ML-r2SCAN predicts that a monoclinic AuSbTe4(010) slab (C2/m) has a carbon adsorption energy calculated with the r²SCAN functional of 4.6 eV.
an ML model of the study of adsorption in HSE06+D4 (starting from r2SCAN's structures) predicts that the (11-21) surface of Zr6Sn2Si (P-62m) has an E_ads(H) from HSE06+D4 of -1.6 eV.
ML-RPBE predicts that the (11-20) surface of LiCuS (P63/mmc) has a ΔE_O (RPBE) of 1.4 eV.
ML-BEEF-vdW, on RPBE's structures predicts that a monoclinic CoNi7Si8(012) slab (Pm) has an OH adsorption energy (BEEF-vdW) of -1.3 eV.
ML-RPBE predicts that the (11-2) surface of Zr2NiGa3 (Cm) has a ΔE_N (RPBE) of -1.3 eV.
ML-r2SCAN predicts that a trigonal Au8HfLa14Ru6(11-20) slab (P-3m1) has an oxygen adsorption energy calculated with the r²SCAN functional of -2.6 eV.
ML-RPBE predicts that the (001) surface of ZrTiZn (Amm2) has a ΔE_N (RPBE) of -2.9 eV.
an ML model of the study of adsorption in HSE06+D4 (starting from r2SCAN's structures) predicts that a triclinic Hf15O48Sr16Th(-112) slab (P-1) has an adsorption energy E_ads of CO calculated using HSE06 with the D4 dispersion correction of -0.9 eV.
ML-RPBE predicts that a tetragonal Ni2Si2Tb(103) slab (I4/mmm) has a ΔE_O (RPBE) of -1.5 eV.
ML-r2SCAN gives the (-111) surface of In2MoO3 (P1) a ΔE_ads(OOH) at the r²SCAN level of 2.9 eV.
an ML model of the study of adsorption in HSE06+D4 (starting from r2SCAN's structures) predicts that a cubic BiTa3(111) slab (Pm-3n) has an E_ads(H) from HSE06+D4 of -1.3 eV.
an ML model of the study of adsorption in HSE06 (starting from r2SCAN's structures) gives an orthorhombic Co2MgNi2Y(011) slab (Imm2) a HSE06 ΔE_ads(F) of -2.3 eV.
an ML model of the study of adsorption in HSE06 (starting from r2SCAN's structures) gives a triclinic Cu5GaO4(001) slab (P1) a ΔE_ads(CO) at the HSE06 level of -0.9 eV.
ML-r2SCAN predicts that an orthorhombic MoN2Pr(121) slab (Pnma) has a fluorine adsorption energy calculated with the r²SCAN functional of -2.5 eV.
ML-RPBE gives an orthorhombic C3OSc3Zr(111) slab (Pmmm) a CH3 adsorption energy (RPBE) of 0.0 eV.
ML-RPBE gives the (210) surface of GdPdSb (Pnma) a ΔE_H (RPBE) of -0.1 eV.
ML-RPBE gives a hexagonal AsNi2Te2(10-10) slab (P63/mmc) a ΔE_H (RPBE) of 0.1 eV.
ML-RPBE predicts that an orthorhombic In5La6Mg(201) slab (Cmmm) has a CO adsorption energy (RPBE) of -1.3 eV.
an ML model of the study of adsorption in HSE06 (starting from r2SCAN's structures) predicts that a cubic Co2MnSn(100) slab (Fm-3m) has a HSE06 ΔE_ads(H) of -0.8 eV.
ML-RPBE gives a monoclinic As2Fe3Mn(10-1) slab (C2/c) a ΔE_O (RPBE) of 0.2 eV.
ML-RPBE predicts that the (111) surface of Sc3TiN4 (Cmce) has a ΔE_O (RPBE) of -0.3 eV.
ML-BEEF-vdW, on RPBE's structures gives a tetragonal Sc4Ta5(110) slab (I4/m) an E_ads(O) from BEEF-vdW of -3.2 eV.
ML-BEEF-vdW, on RPBE's structures gives a hexagonal AlCo7(10-10) slab (P-6m2) a CO adsorption energy (BEEF-vdW) of -1.4 eV.
ML-RPBE gives an orthorhombic Co47Ga16V(110) slab (Fmm2) a ΔE_H (RPBE) of -0.6 eV.
ML-RPBE predicts that the (100) surface of ZrMn4Ga4Al4 (I4/mmm) has a ΔE_H (RPBE) of -0.5 eV.
ML-RPBE predicts that a triclinic C26H26O2Cl10S14(001) slab (P-1) has a ΔE_H (RPBE) of 0.5 eV.
ML-RPBE predicts that the (100) surface of Y2V2O7 (Fd-3m) has a ΔE_O (RPBE) of 0.1 eV.
ML-RPBE gives an orthorhombic In6La5(010) slab (Cmmm) a ΔE_N (RPBE) of -1.1 eV.
ML-RPBE predicts that a monoclinic Si4Y5(011) slab (P21/c) has a ΔE_O (RPBE) of -2.9 eV.
an ML model of the study of adsorption in HSE06+D4 (starting from r2SCAN's structures) gives a monoclinic As7Ca4Ir8(101) slab (P21/m) an adsorption energy E_ads of CO calculated using HSE06 with the D4 dispersion correction of -2.4 eV.
ML-r2SCAN gives a cubic CdCr4CuS8(210) slab (F-43m) a hydrogen adsorption energy calculated with the r²SCAN functional of -0.4 eV.
ML-RPBE predicts that the (201) surface of LaAl4C3P (C2/m) has a ΔE_C (RPBE) of 2.9 eV.